These calculated values have been blurred a little, so none is exact.

Note on B_i diffusion in TiO2 (titanium dioxide) (I41/amd, anatase, q = +3): migration barrier (in all three dimensions) with approximate hybrid DFT (HSE06) is 1.32 eV.
With exchange and correlation described by approximate hybrid DFT (HSE06), the transition level below conduction band (+2/+1) for Y replacing Hf neighboring Y replacing Zr in HfZrO4 (HZO) (Pc, ordered mixed crystal) (remark: the host may rearrange around Y_Hf–Y_Zr(+2); the host may rearrange around Y_Hf–Y_Zr(+1)) is 5.8 eV.
With approximate hybrid DFT (HSE06), the binding energy (positive if they attract) (between neutral defects) for C replacing N neighboring a Si-on-N antisite defect in beta-silicon nitride is about 3.6 eV.
Here the metastable transition level above valence band (+1/0) for Ge replacing La neighboring Ge replacing La in hexagonal lanthanum oxide (P-3m1) is given by approximate DFT (r2SCAN) as about 1.07 eV.
We consider N on O's site next to N on O's site in anatase TiO2 (I41/amd) (remark: a level of N_O–N_O may be missing), for which the approximate hybrid DFT (HSE06) transition level below conduction band (+2/-2) is about 0.65 eV.
The value we adopt for the approximate hybrid DFT (HSE06) migration barrier (along [0 1 0]) of Zr migration by the interstitial mechanism in Ga2O3 (C2/m, β-phase, charge +4) (remark: In r2SCAN a form with the displaced host atom further from the guest, or the host further rearranged, lies up to 0.2 eV below the lowest compact form) is about 1.25 eV.
Approximate DFT (r2SCAN) | Cl replacing Se neighboring Cl replacing Se in 2H-tungsten diselenide (remark: Cl_Se–Cl_Se(+2) has its parts in two layers) | transition level above valence band (+2/0) | 1.0 eV
For LaOCl on PbBi2Te4, the approximate r2SCAN+rVV10 with HSE06 band edges electron barrier from the lower sheet into the upper is 2.69 eV.
System: the In–vacancy pair moving on the Au sublattice in Au (gold); functional: approximate DFT (r2SCAN); activation energy of diffusion: 0.78 eV.
Result for P replacing Ge in quartz-type germanium dioxide (remark: the host may rearrange around P_Ge(-1)), approximate hybrid DFT (HSE06) level, transition level above valence band (+1/-1): 5.02 eV.
Density functional theory with approximate DFT (r2SCAN) puts the lowest energy found relative to the nearest pair (charge -2, 5.45 Å apart) for Zn replacing Ga neighboring Zn replacing Ga in GaP (gallium phosphide) at -0.27 eV.
Property: binding energy (positive if they attract) (B_C(-1) + S_C(+1) → B_C–S_C(0)); system: a B substitutional neighboring a S substitutional in diamond (carbon); approximate DFT (r2SCAN) value: about 1.63 eV.
Based on approximate r2SCAN+rVV10 with HSE06 band edges, the electron barrier from the lower sheet into the upper for monolayer SnSe2 stacked on monolayer HfS3 is estimated at -0.27 eV.
Approximate hybrid DFT (HSE06) puts the segregation energy (from the interior of In0.5Ga0.5P) for O incorporated on the P sublattice at the In0.5Al0.5P-on-In0.5Ga0.5P(001) interface (sheet concentration of 1.55×10¹⁴ atoms/cm²) at about -0.94 eV.
At the approximate r2SCAN+rVV10 with HSE06 band edges level, the electron barrier from the lower sheet into the upper for monolayer ZrS2 stacked on monolayer ZrSSe is -0.23 eV.
